ML estimates for known or invented materials.

## glassy Se-Ge-As (32 at.% Ge and 6 at.% As, balance Se)
ML-r2SCAN+D3 results
remark: a learned potential made the glass
predicted gap without tail states: 1.61 eV

## orthorhombic P2O5 in Pnma, point defect F_{O}, in the growth that favours it most
ML-r2SCAN+rVV10 with HSE06 band edges results
remark: further charges may be stable
formation energy with Fermi level in mid gap: 0.91 eV

## NbPt2 on diamond(110)
ML-r2SCAN results
interface energy: 4.42 J/m²

## GdLu3SnS8 in Cmcm, (010) surface
ML-r2SCAN results
adsorption energy of F by r2SCAN: -0.22 eV